| crystal | method | remark | W_sep [J m⁻²] |
|---|---|---|---|
| double-layer Zr5P2Cl4 | ML-r2SCAN+rVV10 | this method failed a lab check | 0.298 |